Surrogate-model predictions

With estimated r²SCAN+rVV10, we obtain for SrMg$_{2}$Sb$_{2}$(0001) with a CrI$_{3}$(0001) overlayer a work of separation per unit area of 0.3 J/m^2.
Calculations on Li$_{2}$CN$_{2}$(101) with a Ca$_{3}$BiN(110) overlayer with estimated r²SCAN+rVV10 yield a work of separation per unit area of 0.45 J/m^2.
With estimated r²SCAN+rVV10, we obtain for Nb$_{2}$O$_{5}$(100) with a LiGa(110) overlayer (remark: this method failed a lab check: work of separation) a work of separation per unit area of 1.37 J/m^2.
Calculations on La(001)/brookite-type TiO$_{2}$(110) with estimated r²SCAN+rVV10 (remark: this method failed a lab check: a work of adhesion's change between two substrates) yield an interface separation energy of 2.22 J/m^2.
Calculations on Mg$_{2}$Si(110) with a CaSO$_{4}$(100) overlayer with estimated r²SCAN+rVV10 yield a work of separation per unit area of 0.73 J/m^2.
With estimated r²SCAN+rVV10, we obtain for BaH$_{2}$(001) with a K$_{2}$PdCl$_{4}$(100) overlayer a work of separation per unit area of 0.5 J/m^2.
Calculations on TbPO$_{4}$(110) with a Mo(100) overlayer with estimated r²SCAN+rVV10 (remark: this method failed a lab check: work of separation) yield a work of separation per unit area of 1.55 J/m^2.
With estimated r²SCAN+rVV10, we obtain for RbHoS$_{2}$(0001) with a BaZrO$_{3}$(100) overlayer a work of separation per unit area of 0.38 J/m^2.
Calculations on CuZn(110) on CaWO4(001) (scheelite structure) with estimated r²SCAN+rVV10 (remark: this method failed a lab check: a work of adhesion's change between two substrates) yield an interface separation energy of 0.44 J/m^2.
With estimated r²SCAN+rVV10, we obtain for SiO$_{2}$(100) [P4$_{1}$2$_{1}$2] with a ZrC(100) overlayer (remark: this method failed a lab check: work of separation) a work of separation per unit area of 2.1 J/m^2.
Calculations on TaRu(110) with a PrMg(111) overlayer with estimated r²SCAN+rVV10 yield a work of separation per unit area of 2.9 J/m^2.
With estimated r²SCAN+rVV10, we obtain for SmRh(110) with a Nb$_{3}$Te(110) overlayer a work of separation per unit area of 3.35 J/m^2.
Calculations on WO$_{3}$(001) with an Ir$_{2}$Si(001) overlayer with estimated r²SCAN+rVV10 (remark: this method failed a lab check: work of separation) yield a work of separation per unit area of 0.94 J/m^2.
Calculations on Pb(100) with an YbIn(110) overlayer with estimated r²SCAN+rVV10 yield a work of separation per unit area of 1.23 J/m^2.
Calculations on BeO(11$\bar{2}$0) with an Y$_{2}$C(0001) overlayer with estimated r²SCAN+rVV10 (remark: this method failed a lab check: work of separation) yield a work of separation per unit area of 1.1 J/m^2.
With estimated r²SCAN+rVV10, we obtain for Im-3m W(100) on Fd-3m C(100) (remark: this method failed a lab check: work of separation) a work of separation per unit area of 4.42 J/m^2.